Estimated by a model fitted to DFT

crystal & functional & remark & result \\
\hline
tetragonal Ti2N(210) covered by hexagonal Ru(0001) & surrogate r2SCAN+rVV10 & - & work of interfacial separation 4.72 J/m^2 \\
cubic LaNi2(100) covered by C40 NbGe2(10-10) & surrogate r2SCAN+rVV10 & - & work of interfacial separation 2.93 J/m^2 \\
Imma BaAg2(011) on Fm-3m Co(111) & surrogate r2SCAN+rVV10 & - & work of interfacial separation 1.92 J/m^2 \\
rock-salt LuN(100) covered by CaFe2O4-type SrY2O4(001) & surrogate r2SCAN+rVV10 & - & work of interfacial separation 2.05 J/m^2 \\
cubic ZrO2(110) covered by cubic TmMg(100) & surrogate r2SCAN+rVV10 & this method failed a lab check: work of separation & work of interfacial separation 2.14 J/m^2 \\
Fm-3m ThGe(100) on I4/mcm TiSb2(101) & surrogate r2SCAN+rVV10 & - & work of interfacial separation 1.64 J/m^2 \\
rock-salt NdSb(100) covered by fcc Pt(111) & surrogate r2SCAN+rVV10 & - & work of interfacial separation 2.84 J/m^2 \\
rock-salt CdO(100) covered by rhombohedral BaTiO3(11-20) & surrogate r2SCAN+rVV10 & - & work of interfacial separation 0.91 J/m^2 \\
rhombohedral SrCN2(01-12) covered by fcc Au(110) & surrogate r2SCAN+rVV10 & this method failed a lab check: work of separation & work of interfacial separation 0.9 J/m^2 \\
In(101)/RuB2(110) (ruthenium diboride type) interface & surrogate r2SCAN+rVV10 & this method has passed no lab check, and failed one on pairs that react & work of separation (WoS) 1.8 J/m^2 \\
La(001) on MgTiO3(0001) (ilmenite structure) & surrogate r2SCAN+rVV10 & this method failed a lab check: a work of adhesion's change between two substrates & work of separation (WoS) 1.41 J/m^2 \\
La(001)/CaMoO4(001) (scheelite type) interface & surrogate r2SCAN+rVV10 & this method failed a lab check: a work of adhesion's change between two substrates & work of separation (WoS) 1.59 J/m^2 \\
tetragonal Ga2AsP(100) [zincblende (110)] covered by cubic TiRu(111) & surrogate r2SCAN+rVV10 & this method failed a lab check: work of separation & work of interfacial separation 3.27 J/m^2 \\
tetragonal Cu2S(102) covered by fcc Pd(110) & surrogate r2SCAN+rVV10 & this method failed a lab check: work of separation & work of interfacial separation 2.46 J/m^2 \\
P4/mmm Ba2Nb5O9(001) on I4/mcm TlInTe2(110) & surrogate r2SCAN+rVV10 & this method failed a lab check: work of separation & work of interfacial separation 0.96 J/m^2 \\
orthorhombic TiGe2(010) covered by α-Ga(001) & surrogate r2SCAN+rVV10 & - & work of interfacial separation 1.52 J/m^2 \\